Estimates for ideal, clean interfaces

Calculations on Im-3m V(110) on Fm-3m MgO(100) with surrogate r2SCAN+rVV10 (remark: this method failed a lab check: work of separation) yield an ideal work of separation of 1.24 J/m2.
Calculations on RhSi(100) deposited on Hf(10$\bar{1}$0) with surrogate r2SCAN+rVV10 yield an ideal work of separation of 3.87 J/m2.
Calculations on ScS(100) deposited on Nb$_{5}$Te$_{4}$(110) with surrogate r2SCAN+rVV10 yield an ideal work of separation of 0.68 J/m2.
Calculations on Fm-3m NdTe(100) on Pm-3m PbTiO3(100) with surrogate r2SCAN+rVV10 (remark: this method failed a lab check: work of separation) yield an ideal work of separation of 1.31 J/m2.
With surrogate r2SCAN+rVV10, we obtain for Hf(10$\bar{1}$1) deposited on AlInP$_{2}$(112) [zincblende (110)] (remark: this method failed a lab check: work of separation) an ideal work of separation of 2.65 J/m2.
With surrogate r2SCAN+rVV10, we obtain for Fe(110) deposited on Bi$_{2}$MgO$_{6}$(101) (remark: this method failed a lab check: work of separation) an ideal work of separation of 4.59 J/m2.
With surrogate r2SCAN+rVV10, we obtain for Zr(0001) bonded to B-terminated ScB$_{2}$(0001) (aluminium diboride type) (remark: this method has passed no lab check, and failed one on pairs that react) an ideal work of separation of 7.86 J/m2.
With surrogate r2SCAN+rVV10, we obtain for ScB$_{12}$(111) deposited on LaRu$_{2}$(111) an ideal work of separation of 4.57 J/m2.
With surrogate r2SCAN+rVV10, we obtain for VN(100) deposited on HoTl(100) an ideal work of separation of 2.56 J/m2.
Calculations on YH$_{2}$(111) deposited on YCuO$_{2}$(11$\bar{2}$0) with surrogate r2SCAN+rVV10 (remark: this method failed a lab check: work of separation) yield an ideal work of separation of 1.25 J/m2.
Calculations on NiAl(110) bonded to CoSi(110) (FeSi type) with surrogate r2SCAN+rVV10 (remark: this method has passed no lab check, and failed one on pairs that react) yield an ideal work of separation of 2.79 J/m2.
With surrogate r2SCAN+rVV10, we obtain for Cmcm TaB(001) on P4/mmm TaRu(101) an ideal work of separation of 4.84 J/m2.